Surrogate-model predictions

With estimated r2SCAN+rVV10, we obtain for rhombohedral PtCoO2(01-12) on a tetragonal MgSiAs2(001) substrate (remark: this method failed a lab check: work of separation) a work of separation of 2.24 J m-2.
With estimated r2SCAN+rVV10, we obtain for trigonal Sc2C(10-10) on a cubic TaN(100) substrate a work of separation of 2.74 J m-2.
Calculations on cubic Pb(100) on a hexagonal GaS(0001) substrate with estimated r2SCAN+rVV10 (remark: this method failed a lab check: work of separation) yield a work of separation of 0.34 J m-2.
With estimated r2SCAN+rVV10, we obtain for F-43m GaN(110) on F-43m SiGe(110) a work of separation of 1.95 J m-2.
Calculations on P4/nmm ThOSe(001) on P21/m Bi2In4S9(100) with estimated r2SCAN+rVV10 yield a work of separation of 0.38 J m-2.
Calculations on cubic NdCd(100) on a trigonal HfTe2(0001) substrate with estimated r2SCAN+rVV10 yield a work of separation of 1.48 J m-2.
Calculations on cubic Na(111) on a cubic SmRh(111) substrate with estimated r2SCAN+rVV10 yield a work of separation of 1.4 J m-2.
Calculations on P-6m2 MoP(10-11) on Fm-3m PbS(111) with estimated r2SCAN+rVV10 (remark: this method failed a lab check: work of separation) yield a work of separation of 1.02 J m-2.
Calculations on orthorhombic NdRhO3(001) on a monoclinic Ba2Bi2O5(100) substrate with estimated r2SCAN+rVV10 yield a work of separation of 1.29 J m-2.
Calculations on Fm-3m Al(100) on P-3m1 SnSe2(0001) with estimated r2SCAN+rVV10 (remark: this method failed a lab check: work of separation) yield a work of separation of 1.42 J m-2.
Calculations on hexagonal Dy(0001) on a cubic Sc3InN(100) substrate with estimated r2SCAN+rVV10 yield a work of separation of 2.24 J m-2.
Calculations on hexagonal NbSe2(0001) on a rhombohedral Ba3As2O8(0001) substrate with estimated r2SCAN+rVV10 (remark: this method failed a lab check: work of separation) yield a work of separation of 0.37 J m-2.
With estimated r2SCAN+rVV10, we obtain for tetragonal BaS3(001) on an InSe(0001) [P-6m2] substrate a work of separation of 0.18 J m-2.
Calculations on TiSi2(010) [Fddd] on a rhombohedral Bi2Se3(0001) substrate with estimated r2SCAN+rVV10 (remark: this method failed a lab check: work of separation) yield a work of separation of 0.69 J m-2.
Calculations on tetragonal FePt(101) on a hexagonal LaSeF(0001) substrate with estimated r2SCAN+rVV10 (remark: this method failed a lab check: work of separation) yield a work of separation of 0.95 J m-2.
With estimated r2SCAN+rVV10, we obtain for W(110) on LiYF4(101) (scheelite structure) (remark: this method failed a lab check: a work of adhesion's change between two substrates) a work of separation of 0.58 J m-2.
Calculations on hexagonal WC(10-10) on a cubic Co(100) substrate with estimated r2SCAN+rVV10 yield a work of separation of 5.15 J m-2.
With estimated r2SCAN+rVV10, we obtain for Pmn21 Cu2CdSiS4(110) on P4/mmm K2PtCl4(111) a work of separation of 0.25 J m-2.
With estimated r2SCAN+rVV10, we obtain for hexagonal NbN(10-10) on a monoclinic ScTaO4(110) substrate (remark: this method failed a lab check: work of separation) a work of separation of 1.19 J m-2.
Calculations on P4/mmm NbIr(110) on F-43m ErAuSn(110) with estimated r2SCAN+rVV10 (remark: this method failed a lab check: work of separation) yield a work of separation of 3.32 J m-2.
With estimated r2SCAN+rVV10, we obtain for tetragonal La2BiO2(101) on a trigonal HfS2(0001) substrate (remark: this method failed a lab check: work of separation) a work of separation of 0.86 J m-2.
Calculations on cubic PtSn2(110) on a monoclinic GdNbO4(110) substrate with estimated r2SCAN+rVV10 (remark: this method failed a lab check: work of separation) yield a work of separation of 0.55 J m-2.
Calculations on tetragonal Pt2Si(112) on a tetragonal NbIr(110) substrate with estimated r2SCAN+rVV10 yield a work of separation of 4.15 J m-2.
Calculations on cubic Cu(111) on a hexagonal MnAs(10-11) substrate with estimated r2SCAN+rVV10 yield a work of separation of 2.19 J m-2.
With estimated r2SCAN+rVV10, we obtain for hexagonal NbN(10-10) on an orthorhombic VB(010) substrate a work of separation of 5.39 J m-2.
With estimated r2SCAN+rVV10, we obtain for Fm-3m ScSe(100) on I4mm BaSrTi2O6(110) [perovskite (100)] (remark: this method failed a lab check: work of separation) a work of separation of 2.16 J m-2.
With estimated r2SCAN+rVV10, we obtain for orthorhombic CaZrO3(010) on a tetragonal ZnGa2Se4(001) substrate a work of separation of 1.53 J m-2.
With estimated r2SCAN+rVV10, we obtain for cubic YNi2(110) on a rhombohedral Cr2O3(01-12) substrate (remark: this method failed a lab check: work of separation) a work of separation of 3.25 J m-2.
Calculations on tetragonal Pb2ZrTiO6(100) [perovskite (110)] on a hexagonal WSe2(0001) substrate with estimated r2SCAN+rVV10 yield a work of separation of 0.36 J m-2.
Calculations on Ni(001) on a V2C(111) substrate with estimated r2SCAN+rVV10 (remark: this method has passed no lab check, and failed one on pairs that react) yield a work of separation of 4.14 J m-2.
Calculations on cubic PdAs2(110) on a cubic YZn(110) substrate with estimated r2SCAN+rVV10 yield a work of separation of 2.88 J m-2.
With estimated r2SCAN+rVV10, we obtain for hexagonal Sc5Si3(10-10) on a tetragonal TiGa3(001) substrate a work of separation of 2.78 J m-2.